Note: every value here is a machine-learned estimate of the named method's result; none was calculated or measured. Some random noise has been added.

The surrogate r2SCAN functional places the dopant segregation energy for a single Al interstitial located at the Si(001)/Ni2B boundary (remark: an idealized interface) at -1.53 eV.
For a system consisting of substitutional Ga at the plane of contact between RhSn2 (relaxed from COD 1523795) and Si(001) (remark: an idealized interface), the surrogate r2SCAN minimum segregation energy (interface minus semiconductor interior, at the most favourable site) is -0.6 eV.
Note that the surrogate r2SCAN segregation energy (minimum dopant energy over interface sites minus its energy within the semiconductor) for the ZrGe (FeB type)/Ge(110) heterointerface hosting substitutional S on the Ge site (remark: an idealized interface) is about -3.2 eV.
As for TiPdGe on Si(001) with Zn on a host lattice site at the interface (remark: an idealized interface), the segregation energy (energy change on moving the dopant from inside the semiconductor to its most stable interface site) with surrogate r2SCAN comes out at -1.8 eV.
The table lists the surrogate r2SCAN best-site segregation energy (interface minus semiconductor interior) for an extra Ru atom between lattice sites at the interface that Si(001) forms with amorphous Zn0.7Zr0.3O1.3 (remark: an idealized interface; a learned potential made the glass) as -1.22 eV.
For S at a site normally held by Ge at the plane of contact between Zr5Si3 and Ge(110) (remark: an idealized interface), the surrogate r2SCAN interface segregation energy is -3.0 eV.
For a system consisting of Al at an interstitial site where YSi (CrB type) meets Ge(110) (remark: an idealized interface), the surrogate r2SCAN bulk-to-interface segregation energy is about -2.57 eV.
System: a single W interstitial sitting between the RhSi film and the Si(110) surface (remark: an idealized interface); functional: surrogate r2SCAN; interface segregation energy: -2.1 eV.
At the surrogate r2SCAN level, the energy of segregation (dopant at the optimal interface site minus dopant in the semiconductor) for the Zr interstitial at the junction of Au (fcc) and Ge(001) (remark: an idealized interface) is about -3.8 eV.
Surrogate r2SCAN | a single Au interstitial at the interface of W2B on Ge(110) (remark: an idealized interface) | interface segregation energy (lowest-energy interface site minus semiconductor bulk site) | -2.57 eV
Going by surrogate r2SCAN, the bulk-to-interface segregation energy for the Ti interstitial placed at the Sb-on-SiGe(110) interface (remark: an idealized interface) should be about -0.3 eV.
In the surrogate r2SCAN description of Sb at a site normally held by Si at the Si(111) face beneath a layer of PtGa2 (remark: an idealized interface), the segregation energy per dopant atom is -0.9 eV.
If you need the bulk-to-interface segregation energy for an interface between amorphous ErLaO3 and Si(001) containing Zn at a site normally held by Si (remark: an idealized interface; a learned potential made the glass), surrogate r2SCAN gives -0.08 eV.
Result for an interface between Ru and Si(111) containing Ag at an interstitial site (remark: an idealized interface), surrogate r2SCAN level, segregation energy (best interface site versus semiconductor bulk, negative values favour pile-up): -2.0 eV.
